Machine-learning estimates, not calculations

ML-estimated r2SCAN+rVV10 predicts that the cubic ScNiBi(110)/cubic ScNiSb(110) interface has a work of separation of 3.23 J m-2.

ML-estimated r2SCAN+rVV10 gives the orthorhombic Ag<sub>3</sub>Sn(001)/face-centered cubic Au(100) interface a work of separation of 2.13 J m-2.

ML-estimated r2SCAN+rVV10 predicts that P63/mmc TaS2(0001) on R-3c GaF3(0001) (remark: this method failed a lab check: work of separation) has a work of separation of 0.16 J m-2.

ML-estimated r2SCAN+rVV10 gives the rhombohedral RbSmS<sub>2</sub>(10-11)/tetragonal AgAlS<sub>2</sub>(110) interface a work of separation of 0.58 J m-2.

ML-estimated r2SCAN+rVV10 gives the hexagonal NiSb(10-11)/tetragonal CuGaS<sub>2</sub>(110) interface (remark: this method failed a lab check: work of separation) a work of separation of 1.28 J m-2.

ML-estimated r2SCAN+rVV10 predicts that the orthorhombic IrGe(011)/rhombohedral NaHF<sub>2</sub>(11-20) interface (remark: this method failed a lab check: work of separation) has a work of separation of 0.63 J m-2.

ML-estimated r2SCAN+rVV10 predicts that the trigonal BaZnO<sub>2</sub>(10-10)/InSe(0001) (P6<sub>3</sub>/mmc) interface has a work of separation of 0.41 J m-2.

ML-estimated r2SCAN+rVV10 gives the cubic LuMg(111)/hexagonal Li<sub>3</sub>As(10-10) interface (remark: this method failed a lab check: work of separation) a work of separation of 1.38 J m-2.

ML-estimated r2SCAN+rVV10 gives the cubic NdB<sub>6</sub>(111)/TaN(10-10) (P-62m) interface a work of separation of 3.39 J m-2.

ML-estimated r2SCAN+rVV10 gives the hexagonal CuS(0001)/hexagonal MoP(10-11) interface a work of separation of 2.24 J m-2.

ML-estimated r2SCAN+rVV10 gives the hexagonal AlN(11-20)/trirutile-type Bi<sub>2</sub>MgO<sub>6</sub>(101) interface a work of separation of 3.14 J m-2.

ML-estimated r2SCAN+rVV10 gives P-3m1 Ag2F(10-10) on P42/mnm CrO2(110) a work of separation of 1.59 J m-2.

ML-estimated r2SCAN+rVV10 predicts that the rhombohedral Ni<sub>3</sub>C(10-14)/face-centered cubic Rh(100) interface has a work of separation of 4.37 J m-2.

ML-estimated r2SCAN+rVV10 predicts that the tetragonal Ta<sub>2</sub>Ni(211)/orthorhombic BaPd(010) interface has a work of separation of 2.05 J m-2.

ML-estimated r2SCAN+rVV10 gives the body-centered cubic Nb(100)/cubic YSe(100) interface a work of separation of 1.82 J m-2.

ML-estimated r2SCAN+rVV10 gives the hexagonal Nb<sub>3</sub>Se<sub>4</sub>(10-10)/cubic Ni<sub>3</sub>Ge(110) interface a work of separation of 2.21 J m-2.

ML-estimated r2SCAN+rVV10 gives the A15 Nb<sub>3</sub>Au(110)/hexagonal close-packed Lu(0001) interface a work of separation of 3.66 J m-2.

ML-estimated r2SCAN+rVV10 gives the trigonal Ta<sub>2</sub>C(10-10)/hexagonal CdS(10-10) interface (remark: this method failed a lab check: work of separation) a work of separation of 2.62 J m-2.

ML-estimated r2SCAN+rVV10 gives the cubic Mo<sub>3</sub>Ge(110)/cubic CsPbBr<sub>3</sub>(110) interface (remark: this method failed a lab check: work of separation) a work of separation of 1.62 J m-2.

ML-estimated r2SCAN+rVV10 gives the Cu3Au-type HfIr<sub>3</sub>(111)/CrSi2-type TaGe<sub>2</sub>(0001) interface a work of separation of 4.83 J m-2.

ML-estimated r2SCAN+rVV10 predicts that the cubic AuZn(110)/tetragonal CuInS<sub>2</sub>(101) interface (remark: this method failed a lab check: work of separation) has a work of separation of 1.1 J m-2.

ML-estimated r2SCAN+rVV10 gives Al<sub>3</sub>Sc(111) deposited on B-terminated TaB<sub>2</sub>(0001) (remark: this method has passed no lab check, and failed one on pairs that react) a work of separation of 2.82 J m-2.

ML-estimated r2SCAN+rVV10 predicts that the tetragonal TiAl(110)/cubic Laves phase YRh<sub>2</sub>(100) interface has a work of separation of 3.75 J m-2.

ML-estimated r2SCAN+rVV10 predicts that Fm-3m Co2FeSi(110) on Pnma ZrGe(110) has a work of separation of 2.87 J m-2.